Surrogate-model predictions for real and hypothetical materials (not simulated directly)

Calculations on the La0.5Y0.5Al0.5Sc0.5O3/CaSn0.5Ge0.5O3 heterojunction, pseudomorphic on Ba0.5Pb0.5TiO3(001) with an ML model of a dielectric-dependent hybrid with spin–orbit coupling (remark: this method failed a lab check) yield an Ec(CaSn0.5Ge0.5O3) - Ec(La0.5Y0.5Al0.5Sc0.5O3) of -2.70 eV.
With ML-r²SCAN+U+rVV10, we obtain for Co(H3AsO4)2(H2AsO4)2 (space group P-1, no. 2) a formation enthalpy of -1.23 eV atom⁻¹.